Estimated by a model fitted to DFT

hexagonal lanthana (space group P-3m1, no. 164), interstitial Pd (Pd_i) diffusion, charge state +1 by ML-DFT-HSE06 => migration barrier 0.8 eV
diamond-cubic carbon (space group Fd-3m, no. 227), vacancy-mediated Cu diffusion on the C sublattice, charge state +1 by estimated DFT-HSE06 => migration barrier 7.41 eV
θ-aluminum oxide (space group C2/m, no. 12), vacancy-mediated Mn diffusion on the Al sublattice, charge state -4 by estimated DFT-r2SCAN => migration barrier 2.44 eV
diamond-cubic silicon (space group Fd-3m, no. 227), interstitial Ti (Ti_i) diffusion, charge state +2 by ML-estimated DFT-HSE06 => migration barrier 1.59 eV
zinc-blende cadmium telluride (space group F-43m, no. 216), interstitial S (S_i) diffusion, charge state +2 by ML-DFT-HSE06 => migration barrier 0.76 eV
polar orthorhombic hafnia (space group Pca21, no. 29), interstitial Ni (Ni_i) diffusion, charge state +1 by ML-estimated DFT-HSE06 => migration barrier 1.73 eV
Sc2O3 (space group Ia-3), Co migration by the interstitial mechanism, bixbyite, charge +2 by ML-DFT-HSE06 => migration barrier 1.46 eV
orthorhombic yttrium fluoride (space group Pnma, no. 62), interstitial Sn (Sn_i) diffusion, charge state 0 by ML-estimated DFT-r2SCAN => migration barrier 0.66 eV